Cl15CoZr6 in Im-3m (at 300 kelvin) was studied in ML-DFT (r2SCAN), where its lattice thermal conductivity without isotope scattering equals 1.55 W m⁻¹ K⁻¹.
Within ML-HSE06 + SOC, the interface of ZnO with AlGaN (56.25% Al), strained to In0.375Al0.625N (0001) (remark: this method failed a lab check) is found to have a conduction band offset Ec(Al0.5625Ga0.4375N) − Ec(ZnO) of 0.91 eV.
Within ML-DFT (r2SCAN), RhIn on top of ZnO(0001) is found to have an interfacial energy of 1.28 J m⁻².
amorphous Si0.52Ta0.34Al0.14O1.162N0.626 was studied in ML-DFT (r2SCAN) (remark: a learned potential made the glass), where its ΔEf equals -2.19 eV atom⁻¹.
Within ML-r2SCAN+U, the (010) surface of Ga2K4O5 in P21/c (from the bulk band edges) is found to have a valence band maximum below the vacuum level of 3.88 eV.
amorphous Al73Si27 oxynitride with 49% N was studied in ML-DFT (r2SCAN) (remark: a learned potential made the glass), where its low-frequency dielectric constant equals 9.0.
Ca5MgS6 in C2/m was studied in ML-r2SCAN+rVV10, where its effective mass of a hole (m*h) equals 0.97 m0.
Within ML-DFT (r2SCAN), YRhAl4As2 in R-3m is found to have a predicted electronic band gap of 0.00 eV.
Fm-3m Pt(111) on P-31m Li2ZrF6(10-11) was studied in ML-r2SCAN+rVV10 with HSE06 band edges (remark: this method failed a lab check), where its barrier height ΦBn equals 2.82 eV.
the interface of In0.375Al0.625As0.3125Sb0.6875 with In0.5Al0.5As0.5Sb0.5, strained to AlAs0.25Sb0.75 (110) was studied in ML-HSE06 + SOC (remark: this method failed a lab check), where its conduction band offset Ec(In0.5Al0.5As0.5Sb0.5) − Ec(In0.375Al0.625As0.3125Sb0.6875) equals -0.23 eV.
Within ML-DFT (r2SCAN), an InIr gate electrode on a-Al2O3, interfacial oxygen 4.5 nm⁻² (remark: a learned potential made the glass) is found to have an unrelaxed work of adhesion of 2.29 J m⁻².
Within ML-DFT (r2SCAN), BiCaO12SnTa3 in P-1 is found to have a shear modulus G of 77 GPa.